Dy on Zn's site in ZnP2O4 (space group P21/c) was studied in ML-r2SCAN+rVV10 with HSE06 band edges (remark: further charges may be stable; 4f levels left out), where its (0/-1) level relative to the valence band maximum equals 3.85 eV.

The V$_{\mathrm{S}}$ defect in AgCdInS$_3$ (space group C222) was studied in ML-HSE06 (remark: further charges may be stable), where its (0/-1) level relative to the valence band maximum equals 1.66 eV.

The Li$_{\mathrm{Zn}}$ defect in ZnCO$_3$ (space group R$\bar{3}$c) was studied in ML-HSE06 (remark: further charges may be stable), where its (0/-1) level relative to the valence band maximum equals 0.35 eV.

The Li$_{\mathrm{Ca}}$ defect in CdCaS$_2$ (space group Pnnm) was studied in ML-HSE06 (remark: further charges may be stable), where its (0/-1) level relative to the valence band maximum equals 0.29 eV.

The Al$_{\mathrm{Mg}}$ defect in Ba$_2$MgSi$_2$O$_7$ (space group P$\bar{4}$2$_1$m) was studied in ML-HSE06 (remark: further charges may be stable), where its (0/-1) level relative to the valence band maximum equals 6.17 eV.

The V$_{\mathrm{K}}$ defect in KAlS$_2$ (space group P$\bar{4}$m2) was studied in ML-r2SCAN with HSE06 band edges (remark: further charges may be stable), where its (0/-1) level relative to the valence band maximum equals 0.87 eV.

Within ML-r2SCAN with HSE06 band edges, the F$_{\mathrm{S}}$ defect in Tl$_3$S$_{10}$ (space group P$\bar{4}$2$_1$m) (remark: further charges may be stable) is found to have a (0/-1) level relative to the valence band maximum of 0.63 eV.

The Sn$_{\mathrm{Sb}}$ defect in ScSbTe$_3$ (space group Pnma) was studied in ML-r2SCAN+rVV10 with HSE06 band edges (remark: further charges may be stable), where its (0/-1) level relative to the valence band maximum equals 0.02 eV.

The Fe$_{\mathrm{Sn}}$ defect in Sn$_3$N$_4$ (space group Fd$\bar{3}$m) was studied in ML-HSE06 (remark: further charges may be stable), where its (0/-1) level relative to the valence band maximum equals 0.91 eV.

The V$_{\mathrm{Ru}}$ defect in RuGe$_7$O$_{16}$ (space group Immm) was studied in ML-HSE06 (remark: further charges may be stable), where its (0/-1) level relative to the valence band maximum equals 1.17 eV.

The Si$_{\mathrm{P}}$ defect in SrP$_2$ (space group P2$_1$/c) was studied in ML-r2SCAN with HSE06 band edges (remark: further charges may be stable), where its (0/-1) level relative to the valence band maximum equals 0.70 eV.

Within ML-r2SCAN with HSE06 band edges, the Sb$_{\mathrm{Ge}}$ defect in Mg$_2$SnGeP$_4$ (space group I$\bar{4}$) (remark: further charges may be stable) is found to have a (0/-1) level relative to the valence band maximum of 1.95 eV.